- Pr₂O₃(0001) (P3̄m1)/CaMg₂Sb₂(0001) (P3̄m1) stack: ML-r2SCAN+rVV10 with HSE06 band edges (remark: 4f levels left out) VBO (Pr₂O₃ − CaMg₂Sb₂) -3.37 eV
- Nb₂Mn₄Si₅ in Ibam, orthorhombic: ML-r²SCAN plasma frequency 1.73 eV
- (112̄8) Pt₉Ga₃B₄ surface in P6̄2c, hexagonal: ML-r²SCAN WF 5.05 eV
- Sr₂Co(SO₃)F₅ in P2₁/c, monoclinic: ML-r2SCAN+U me* 48 m_0
- HfAgMo₂PO₁₀ in P1̄, triclinic: ML-r2SCAN+U+rVV10 shear elastic modulus 42.9 GPa
- (101̄1) Fe₂AlC surface in R3̄m, rhombohedral: ML-r²SCAN surface energy per unit area 1.84 J/m^2
- In₀.₈₁₂₅Ga₀.₁₈₇₅As₀.₄₃₇₅P₀.₅₆₂₅/Zn₀.₇₅Hg₀.₂₅Se interface (substrate: InP(110)): ML-HSE06 with spin–orbit coupling (remark: this method failed a lab check) VBO (In₀.₈₁₂₅Ga₀.₁₈₇₅As₀.₄₃₇₅P₀.₅₆₂₅ − Hg₀.₂₅Zn₀.₇₅Se) 0.40 eV
- Ni₇Mo₂As₄P₃ in P1, triclinic: ML-r²SCAN ΔHf -0.40 eV per atom
- Th₂Rh₂Ga in Immm, orthorhombic: ML-r²SCAN ΔHf -0.88 eV per atom
- P-3m1 CaCd2P2(0001) on P-6m2 InSe(0001): ML-r2SCAN+rVV10 (remark: this method failed a lab check) work of separation 0.39 J/m^2
- Cu₂In₂Sn in I4̄m2, tetragonal: ML-r²SCAN shear elastic modulus 26.2 GPa
- GaN(0001)–LaRh₂ interface: ML-r2SCAN with HSE06 band edges (remark: this method failed a lab check) n-SBH 1.01 eV
- Ir in Fm3̄m, cubic, isolated Rh solute atom: ML-r²SCAN E_sol relative to the pure solute element -0.09 eV
- Pnma CaZrO3(001) on Pnma LaRhO3(100), fit 2: ML-r2SCAN+rVV10 (remark: this method failed a lab check) work of separation 3.11 J/m^2
- (101̄0) RaZrSe₃ surface in P6₃/mmc, hexagonal: ML-r2SCAN+rVV10 WF 4.29 eV
- amorphous Co57Fe23B13Ta7: ML-r²SCAN (remark: a learned potential made the glass; the modulus is about 15% above a fully relaxed glass's) modulus of elasticity in tension 171 GPa
- melt-quenched amorphous Si₀.₉₇Al₀.₀₃O₁.₉₈₅: ML-r2SCAN+rVV10 (remark: a learned potential made the glass) modulus of elasticity in tension 69 GPa
- InP₀.₅As₀.₅/Ga₀.₅In₀.₅As interface (substrate: InP(110)): ML-HSE06 with spin–orbit coupling (remark: this method failed a lab check) CBO (In₀.₅Ga₀.₅As − InAs₀.₅P₀.₅) -0.12 eV
- melt-quenched amorphous La₀.₅₇Ag₀.₂₈Se₀.₁₅: ML-r2SCAN+rVV10 (remark: a learned potential made the glass) energy of formation -0.62 eV per atom
- Ga₀.₆₂₅In₀.₃₇₅N/In₀.₂₅Al₀.₃₇₅Ga₀.₃₇₅N interface (substrate: AlN(0001)): ML-HSE06 with spin–orbit coupling (remark: this method failed a lab check) VBO (In₀.₃₇₅Ga₀.₆₂₅N − In₀.₂₅Al₀.₃₇₅Ga₀.₃₇₅N) 0.41 eV
- CoMnCr₄O₈ in F4̄3m, cubic, point defect Mn_{Cr}: ML-r2SCAN with HSE06 band edges (remark: further charges may be stable) E(0/+1) - E_VBM 1.37 eV
- TiNi₂Al₂ in Immm, orthorhombic: ML-r²SCAN estimated E_gap 0.00 eV
- Ac2CuSbTe5 in Pnma, (013) surface: ML-r²SCAN surface energy per unit area 0.39 J/m^2
- Ti₄GeC₃ in P6₃/mmc, hexagonal: ML-r²SCAN bulk modulus 204 GPa
- Ba₀.₅Sr₀.₅Hf₀.₂₅Sn₀.₇₅O₃/AgSbO₃ interface (substrate: AgTaO₃(001)): an ML model of a dielectric-dependent hybrid with spin–orbit coupling (remark: this method failed a lab check) CBO (AgSbO₃ − Ba₀.₅Sr₀.₅Hf₀.₂₅Sn₀.₇₅O₃) -3.20 eV
- Al₂₄Ga₁₂Fe₂Ir₈Pd₉ in Cmmm, orthorhombic: ML-r²SCAN ΔHf -0.69 eV per atom
- In₃AsSe₃ in Pmm2, orthorhombic: ML-r²SCAN shear elastic modulus 15.5 GPa
- Pr2MgCd2W2O12 in P21/c: ML-r²SCAN (remark: 4f levels left out) estimated E_gap 3.40 eV
- (112̄3) Hf₃CO surface in R3̄, rhombohedral: ML-r²SCAN surface energy per unit area 1.92 J/m^2
- (113) Hf₃NbC₂N₂ surface in P4/mmm, tetragonal: ML-r²SCAN surface energy per unit area 1.90 J/m^2
- BiHf₁₅O₃₂ in P1, triclinic: ML-r2SCAN+rVV10 me* 5.3 m_0
- CaGe₃O₄ in P6̄2c, hexagonal: ML-HSE estimated E_gap 2.99 eV